Surrogate-model predictions

Formula  Symmetry  System  Method  Result
bixbyite Sc2O3  -  Sn_Sc substitution next to a V_O vacancy  estimated HSE06  complex binding energy, Sn_Sc(+1) + v_O(0) → Sn_Sc–v_O(+1) 1.36 eV
zinc-blende GaAs  -  nearest-neighbour pair of interstitial N and the Te-on-As substitution  ML-predicted HSE06  pair binding energy (Te_As(+1) + N_i(0) → Te_As–N_i(+1)) 0.05 eV
bulk 2H-WS2  -  one C atom in place of a host W atom immediately neighbouring the Ga-on-W substitution  ML-predicted HSE06  binding energy (positive if they attract) (between neutral defects) 0.6 eV
ceria (CeO2)  Fm-3m  Ti_Ce-F_i pair  ML-predicted HSE06  binding energy of the complex formed via Ti_Ce(0) + F_i(-1) → Ti_Ce–F_i(-1) 0.59 eV
cubic diamond (C)  -  Ba_C-N_i pair  ML-predicted HSE06  binding energy (attraction positive) for Ba_C(+1) + N_i(+1) → Ba_C–N_i(+2) 3.06 eV
InGaZnO4  P2/m  Ge_Zn-Hf_Ga pair, an ordered alloy  surrogate HSE06  binding energy with pair and constituents neutral -0.52 eV
monoclinic HfO2  -  O interstitial beside Lu in place of one Hf atom  estimated HSE06  energy lowering upon pairing, Lu_Hf(0) + O_i(+2) → Lu_Hf–O_i(+2) 0.68 eV
HfZrO4  Pc  Mg on Hf's site next to Mn on Zr's site, an ordered alloy  ML-predicted HSE06  binding energy (positive if they attract) (Fermi level at mid-gap) -0.1 eV
4H-SiC  -  substitutional Ga on the C sublattice beside Ga substituting for C  surrogate HSE06  E_B (neutral) 0.9 eV
CuAu-I ordered InGaAs2  P-4m2  Si on As's site next to interstitial vanadium (V, which isn't a vacancy), an ordered alloy  estimated DFT-HSE06  binding energy of the complex for Fermi level at the valence band maximum (energy cost of separating the pair) 1.15 eV
orthorhombic Si2N2O  -  Fe_Si-In_Si complex  ML-predicted HSE06  neutral binding energy 0.55 eV
zinc-blende SiGe  -  nearest-neighbor pair of a fluorine interstitial and indium replacing a silicon atom, an ordered alloy  ML-predicted HSE06  fixed-charge binding energy (q = 0) 0.42 eV
wurtzite GaN  P63mc  Cd_Ga-Cl_i pair  ML-HSE06  binding energy in the neutral charge state 2.78 eV
rock-salt MgO  -  Cu on the Mg site next to N on the O site  ML-predicted HSE06  binding energy of the neutral pair 0.74 eV
diamond cubic Si  Fd-3m  N on Si's site next to interstitial Mn  ML-estimated HSE06  energy lowering upon pairing, N_Si(0) + Mn_i(+1) → N_Si–Mn_i(+1) 1.86 eV
monoclinic ZrO2  -  one Na atom in place of a host Zr atom as a nearest neighbour of the Ti-on-Zr substitution  ML-predicted HSE06  pair binding energy (Na_Zr(-1) + Ti_Zr(0) → Na_Zr–Ti_Zr(-1)) 0.55 eV